Surrogate-model predictions

ML-estimated r2SCAN predicts that La_i diffusion in tetragonal ZrSiO4 (space group I41/amd) (zircon-type, 3+ charge state) has a migration barrier of 0.61 eV.
estimated r2SCAN gives Zr migration by the interstitial mechanism in SrTiO3 (space group I4/mcm) (tetragonal, charge +2) a migration barrier of 1.86 eV.
ML-predicted r2SCAN predicts that diffusion of Rh-site P via Rh vacancies in cubic Rh (space group Fm-3m) (fcc) has a migration barrier of 1.23 eV.
ML-estimated r2SCAN predicts that C_i diffusion in cubic In2O3 (space group Ia-3) (bixbyite, 2+ charge state) has a migration barrier of 1.58 eV.
ML-r2SCAN predicts that diffusion of C-site N via C vacancies in hexagonal SiC (space group P63mc) (4H, 3- charge state) has a migration barrier of 4.02 eV.
ML-r2SCAN predicts that diffusion of Ga-site Li via Ga vacancies in monoclinic Ga2O3 (space group C2/m) (β-phase, 5- charge state) has a migration barrier of 1.57 eV.
ML-predicted r2SCAN gives P_i diffusion in hexagonal WS2 (space group P63/mmc) (bulk 2H, 1- charge state) a migration barrier of 1.01 eV.
ML-predicted HSE06 gives Bi_i diffusion in hexagonal ZnO (space group P63mc) (wurtzite, 3+ charge state) a migration barrier of 1.3 eV.
estimated r2SCAN predicts that Fe_i diffusion in rhombohedral YOF (space group R-3m) (rhombohedral, 2+ charge state) has a migration barrier of 2.16 eV.
estimated HSE06 gives Si_i diffusion in tetragonal ZrO2 (space group P42/nmc) (tetragonal, 2- charge state) a migration barrier of 1.3 eV.
estimated r2SCAN predicts that Ag_i diffusion in orthorhombic HfO2 (space group Pca21) (polar orthorhombic, 2+ charge state) has a migration barrier of 1.67 eV.
ML-estimated r2SCAN predicts that Ti_i diffusion in cubic Cu2O (space group Pn-3m) (cuprite, 2+ charge state) has a migration barrier of 0.44 eV.